Machine-learning estimates, not calculations

[surrogate r2SCAN+rVV10] NbB (111) (CrB structure) covered by Li (110) (remark: this method has passed no lab check, and failed one on pairs that react): work of separation = 2.16 J/m^2
[surrogate r2SCAN+rVV10] NaNO₃ (10-14) with a La₂O₂Te (102) overlayer: work of separation = 0.51 J/m^2
[surrogate r2SCAN+rVV10] P-1 CaGe2O5(10-1) on I4/mmm Ba2ZrO4(110): work of separation = 1.72 J/m^2
[surrogate r2SCAN+rVV10] MgF₂ (110) with a Dy₂O₂Te (101) overlayer: work of separation = 0.93 J/m^2
[surrogate r2SCAN+rVV10] InSe (0001) [P6₃/mmc] with a Bi₂O₂Se (112) overlayer: work of separation = 0.32 J/m^2
[surrogate r2SCAN+rVV10] Pnma NiGe(001) on C2/m Ta2Te3(20-1): work of separation = 0.68 J/m^2
[surrogate r2SCAN+rVV10] KLaS₂ (10-14) with a CuAl₂ (211) overlayer (remark: this method failed a lab check: work of separation): work of separation = 0.89 J/m^2
[surrogate r2SCAN+rVV10] SrTe (100) with a MgAu (110) overlayer (remark: this method failed a lab check: work of separation): work of separation = 0.85 J/m^2
[surrogate r2SCAN+rVV10] Fm-3m Ni(111) on Pnma CuSbS2(100) (remark: this method failed a lab check: work of separation): work of separation = 2.24 J/m^2
[surrogate r2SCAN+rVV10] XeF₃ (10-1) with a NbGe₂ (0001) overlayer (remark: this method failed a lab check: work of separation): work of separation = 3.56 J/m^2
[surrogate r2SCAN+rVV10] P213 CoSi(110) on Pm-3m PrHg(110): work of separation = 2.44 J/m^2
[surrogate r2SCAN+rVV10] Ti-terminated Ti₂SC (0001) (211 MAX structure) covered by Pb (001) (remark: this method has passed no lab check, and failed one on pairs that react): work of separation = 2.48 J/m^2
[surrogate r2SCAN+rVV10] C2/m TaSb2(001) on Fm-3m Cs2PbCl6(110) (remark: this method failed a lab check: work of separation): work of separation = 1.9 J/m^2
[surrogate r2SCAN+rVV10] NiAs (10-10) with a LuMg (111) overlayer: work of separation = 3.54 J/m^2
[surrogate r2SCAN+rVV10] NiAl (110) with a Pt₂Si (112) overlayer: work of separation = 3.49 J/m^2
[surrogate r2SCAN+rVV10] Rh(111) on TiSi(210) (FeB structure) (remark: this method has passed no lab check, and failed one on pairs that react): work of separation = 4.81 J/m^2
[surrogate r2SCAN+rVV10] SnTe (111) with a BaAgP (0001) overlayer: work of separation = 1.37 J/m^2
[surrogate r2SCAN+rVV10] ScPt₃ (110) with a TaSe₃ (001) overlayer: work of separation = 2.12 J/m^2
[surrogate r2SCAN+rVV10] Hf₂Ge (101) with an IrSi (101) overlayer: work of separation = 3.6 J/m^2
[surrogate r2SCAN+rVV10] PdF₄ (110) with a Pt (111) overlayer (remark: this method failed a lab check: work of separation): work of separation = 1.39 J/m^2
[surrogate r2SCAN+rVV10] CsCl (110) with a K₂PdCl₆ (110) overlayer: work of separation = 0.22 J/m^2
[surrogate r2SCAN+rVV10] Co(0001) on Si3N4(0001) (α-silicon nitride structure) (remark: this method failed its lab check): work of separation = 2.67 J/m^2
[surrogate r2SCAN+rVV10] TiB₂ (10-11) with a TiB (001) overlayer: work of separation = 3.79 J/m^2
[surrogate r2SCAN+rVV10] BaSe (100) with a Ti₃InN (100) overlayer (remark: this method failed a lab check: work of separation): work of separation = 0.83 J/m^2